Properties predicted by machine learning for known or invented materials

La dissolved in Ti at 700 K by ML-r2SCAN => GB segregation free energy -0.43 eV
Sn dissolved in Rh at 600 K by ML-r2SCAN => GB segregation free energy -0.54 eV
Re dissolved in Al at 650 K by ML-r2SCAN => GB segregation free energy -0.29 eV
Li dissolved in Cu at 450 K by ML-r2SCAN => GB segregation free energy -0.26 eV
As in Al at 700 K by ML-r2SCAN => GB segregation free energy -0.47 eV
H in W at 600 K by ML-r2SCAN => GB segregation free energy -1.42 eV
Ba dissolved in Cu at 450 K by ML-r2SCAN => GB segregation free energy -2.33 eV
As dissolved in Mo at 650 K by ML-r2SCAN => GB segregation free energy -1.22 eV
Br dissolved in Cu at 500 K by ML-r2SCAN => GB segregation free energy -1.15 eV
C dissolved in Al at 800 K by ML-r2SCAN => GB segregation free energy -0.45 eV
Tc dissolved in Cu at 450 K by ML-r2SCAN => GB segregation free energy -0.30 eV
Ir dissolved in Ti at 600 K by ML-r2SCAN => GB segregation free energy -0.53 eV